Estimates, from a fitted model

For each compound: ML-estimated average atomic volume [Å³]; ML-estimated volume modulus [GPa]; ML-estimated total thermal conductivity [W/mK]; ML-estimated θ_D [K]
La₂SrGd₂O₇ 15.7 119 1.32 380
Na₄Ta₂MnSO₂ 16.9 70 2.19 280
NaEuH₃ 13.9 29.4 4.12 350
Mn₃Co [Pm-3m, cubic] 12.3 123 17.5 450
Nd0.99Pr0.01CoSi2 17.1 119 20.5 410
GdAu₅ 19.3 124 41.2 170
Hg₂CN₂Cl 19.4 29.3 0.99 140
LaV2BiO8 13.9 100 1.69 330
NMoP₂HO₉ 13.4 24.5 2.60 320
AlGeH₁₁C₃O 10.8 10.0 2.52 290
Mn₄Al₄Si₇ [I4/mmm, tetragonal] 13.0 146 9.6 650
Na₃Ca₀.₅Eu₀.₅MnN₃ [R-3, rhombohedral] 14.7 64 2.84 390
H₂BaMnV₂O₈ 12.3 59 1.79 360
BCu₂H₂LiP₂Se₁₀ 21 28.7 1.12 200
AgP 19.2 65 1.42 240
LiAlAg2P2 17.1 76 1.88 310
Li₁.₆K₀.₄Cu₀.₉₅₅Fe₀.₀₃O₂ 11.6 65 3.42 430
SnAsH₄Cs₅FO₃ 24 16.5 0.57 150
ZrGa₆Cu₆ 14.2 118 21.7 370
CsSmMgTe₃ 38 18.9 0.78 150
Ca₃Si₃Ag₄Sn₂F₃₀ 13.7 43.3 0.77 290
PrLiS₂ 21 53 1.73 310
Cs₂Mo₃I₄O₂₀ 16.5 30.3 1.06 230
NaGaRh₂C₂O₉ 10.7 102 3.26 440
SiH₆Al₂NCl₃O 16.2 13.3 1.48 270
Rb4Sr6Tb3Ir3O24 15.4 93 1.65 320
AuGa₃ 18.2 81 32.1 220
RbZn4In6 24 43.0 28.1 200
Li₂MnH₄(SeO₅)₂ 10.4 42.7 1.55 380
SrCu(PO₄)F 12.1 91 2.32 440
Ni8Si2B3 9.7 220 17.9 460
HgHClO 16.3 35.1 0.92 150